Task: estimate the ML-r²SCAN result for Bi5Al2O12 (space group #12).
Answer: absorptive part of the interband relative permittivity at 1.5 eV 1.12